Estimated by a model fitted to DFT

Calculations on Al3Sc(111) on CaF2(110) (fluorite structure) with ML-predicted r²SCAN+rVV10 (remark: this method failed a lab check: a work of adhesion's change between two substrates) yield a separation work of 0.58 J m⁻².
With ML-predicted r²SCAN+rVV10, we obtain for Mo$_{3}$B$_{2}$(201)/NbO(110) an ideal work of separation (W$_{sep}$) of 3.36 J m⁻².